ML-r2SCAN+rVV10 gives non-crystalline La$_{0.78}$B$_{0.16}$Al$_{0.06}$O$_{1.04}$N$_{0.31}$ (remark: a learned potential made the glass) a mass density (ρ) of 5.81 g/cm^3. ML-r2SCAN+rVV10 predicts that amorphous Se42Si17Te41 (remark: a learned potential made the glass) has a mass density (ρ) of 4.45 g/cm^3. ML-r2SCAN+rVV10 predicts that amorphous Ga29Zn27Si27W17 oxide (remark: a learned potential made the glass) has a mass density (ρ) of 4.61 g/cm^3. ML-r2SCAN+rVV10 gives non-crystalline As$_{12}$Se$_{88}$ (at.%) (remark: a learned potential made the glass) a mass density (ρ) of 4.24 g/cm^3. ML-r2SCAN+rVV10 predicts that non-crystalline Si$_{0.41}$Mg$_{0.32}$Zn$_{0.16}$In$_{0.11}$O$_{1.1}$N$_{0.24}$ (remark: a learned potential made the glass) has a mass density (ρ) of 3.67 g/cm^3. ML-r2SCAN+rVV10 gives amorphous Zn66In15Ga10Sn9 oxide (remark: a learned potential made the glass) a mass density (ρ) of 5.93 g/cm^3. ML-r2SCAN+rVV10 gives non-crystalline In$_2$O$_3$–MgO (80.2 mol% In$_2$O$_3$, 19.8 mol% MgO) (remark: a learned potential made the glass) a mass density (ρ) of 6.60 g/cm^3. ML-r2SCAN+rVV10 predicts that non-crystalline (HfO$_2$)$_{0.742}$(B$_2$O$_3$)$_{0.258}$ (remark: a learned potential made the glass) has a mass density (ρ) of 6.93 g/cm^3. ML-r2SCAN+rVV10 predicts that non-crystalline (Al$_2$O$_3$)$_{0.378}$(SiO$_2$)$_{0.519}$(Y$_2$O$_3$)$_{0.104}$ (remark: a learned potential made the glass) has a mass density (ρ) of 3.15 g/cm^3. ML-r2SCAN+rVV10 gives non-crystalline Si$_5$As$_{17}$Se$_{78}$ (at.%) (remark: a learned potential made the glass) a mass density (ρ) of 4.16 g/cm^3. ML-r2SCAN+rVV10 predicts that non-crystalline TeO$_2$–WO$_3$ (77 mol% TeO$_2$, 23 mol% WO$_3$) (remark: a learned potential made the glass) has a mass density (ρ) of 5.90 g/cm^3. ML-r2SCAN+rVV10 predicts that amorphous Hf29As29Se21Te21 (remark: a learned potential made the glass) has a mass density (ρ) of 7.44 g/cm^3. ML-r2SCAN+rVV10 predicts that amorphous Ga20Te12Se68 (remark: a learned potential made the glass) has a mass density (ρ) of 4.69 g/cm^3. ML-r2SCAN+rVV10 gives non-crystalline (ZnO)$_{0.42}$(SnO$_2$)$_{0.307}$(Ga$_2$O$_3$)$_{0.136}$(HfO$_2$)$_{0.136}$ (remark: a learned potential made the glass) a mass density (ρ) of 6.44 g/cm^3. ML-r2SCAN+rVV10 gives non-crystalline (Nb$_2$O$_5$)$_{0.242}$(PbO)$_{0.373}$(TeO$_2$)$_{0.323}$(GeO$_2$)$_{0.062}$ (remark: a learned potential made the glass) a mass density (ρ) of 5.88 g/cm^3. ML-r2SCAN+rVV10 gives non-crystalline W$_3$Se$_{40}$S$_{57}$ (at.%) (remark: a learned potential made the glass) a mass density (ρ) of 3.06 g/cm^3. ML-r2SCAN predicts that non-crystalline La$_{10}$Ta$_8$B$_{82}$ (at.%) (remark: a learned potential made the glass) has a mass density (ρ) of 6.54 g/cm^3. ML-r2SCAN+rVV10 predicts that non-crystalline (Al$_2$O$_3$)$_{0.6}$(Ga$_2$O$_3$)$_{0.218}$(MgO)$_{0.182}$ (remark: a learned potential made the glass) has a mass density (ρ) of 3.65 g/cm^3. ML-r2SCAN+rVV10 gives non-crystalline (GeO$_2$)$_{0.611}$(Al$_2$O$_3$)$_{0.274}$(WO$_3$)$_{0.115}$ (remark: a learned potential made the glass) a mass density (ρ) of 3.97 g/cm^3. ML-r2SCAN+rVV10 predicts that amorphous Ta77Nb23 oxynitride with 6% N (remark: a learned potential made the glass) has a mass density (ρ) of 6.87 g/cm^3. ML-r2SCAN+rVV10 gives non-crystalline Te$_{0.78}$Hf$_{0.17}$Zr$_{0.05}$O$_{0.63}$N$_{0.91}$ (remark: a learned potential made the glass) a mass density (ρ) of 5.82 g/cm^3. ML-r2SCAN predicts that amorphous Co47B40Hf13 (remark: a learned potential made the glass) has a mass density (ρ) of 9.37 g/cm^3. ML-r2SCAN+rVV10 predicts that amorphous Ta65Zr21Al10Ba4 oxide (remark: a learned potential made the glass) has a mass density (ρ) of 6.86 g/cm^3. ML-r2SCAN+rVV10 gives non-crystalline HfO$_2$–SiO$_2$–TiO$_2$ (71 mol% HfO$_2$, 17 mol% SiO$_2$, 12 mol% TiO$_2$) (remark: a learned potential made the glass) a mass density (ρ) of 7.59 g/cm^3. ML-r2SCAN+rVV10 gives non-crystalline (ZnO)$_{0.59}$(GeO$_2$)$_{0.24}$(ZrO$_2$)$_{0.17}$ (remark: a learned potential made the glass) a mass density (ρ) of 5.24 g/cm^3. ML-r2SCAN+rVV10 predicts that non-crystalline (SiO$_2$)$_{0.718}$(K$_2$O)$_{0.179}$(P$_2$O$_5$)$_{0.103}$ (remark: a learned potential made the glass) has a mass density (ρ) of 2.28 g/cm^3. ML-r2SCAN+rVV10 predicts that amorphous Si59P25Ti12Co4 oxide (remark: a learned potential made the glass) has a mass density (ρ) of 2.48 g/cm^3. ML-r2SCAN+rVV10 gives non-crystalline Ge$_{38}$Te$_{18}$Se$_{44}$ (at.%) (remark: a learned potential made the glass) a mass density (ρ) of 4.70 g/cm^3. ML-r2SCAN+rVV10 predicts that non-crystalline Al$_2$O$_3$–Bi$_2$O$_3$ (52 mol% Al$_2$O$_3$, 48 mol% Bi$_2$O$_3$) (remark: a learned potential made the glass) has a mass density (ρ) of 6.38 g/cm^3. ML-r2SCAN+rVV10 gives non-crystalline (SiO$_2$)$_{0.705}$(SrO)$_{0.242}$(Al$_2$O$_3$)$_{0.053}$ (remark: a learned potential made the glass) a mass density (ρ) of 2.91 g/cm^3. ML-r2SCAN+rVV10 gives amorphous Ti oxynitride with 29% N (remark: a learned potential made the glass) a mass density (ρ) of 4.13 g/cm^3. ML-r2SCAN gives amorphous Cu84Bi8C8 (remark: a learned potential made the glass) a mass density (ρ) of 8.77 g/cm^3.